ML-HSE06 predicts that CaBaK2Te3 in P-1 has an estimated energy gap of 3.0 eV.
ML-r2SCAN with HSE06 band edges gives the Zr5Ge3/c-BN (001) metal-semiconductor junction (remark: this method failed a lab check) an electron barrier height of 3.2 eV.
ML-r2SCAN with HSE06 band edges gives V_Cr in CrLa3SiS7 in P6_3 (remark: further charges may be stable) an acceptor ionization energy (0/-) of 0.5 eV.
ML-r2SCAN gives Ca3Pt4Ga7 in Immm a modulus of rigidity (G) of 35 GPa.
ML-r2SCAN predicts that amorphous 61.1SiO2–23.6B2O3–15.3Y2O3 (mol%) (remark: a learned potential made the glass) has an ε_s of 6.6.
ML-r2SCAN+rVV10 with HSE06 band edges gives hexagonal ZnO (11-20) covered by cubic Na2Se (111) a valence band offset ΔE_v (positive if lower in the substrate) of 0.8 eV.
ML-r2SCAN+rVV10 predicts that amorphous Zr71Bi29 oxide (remark: a learned potential made the glass) has a Young's modulus (Y) of 102 GPa.
ML-r2SCAN gives InAlIrCa in Cmc2_1 a free-carrier plasma frequency of 4.5 eV.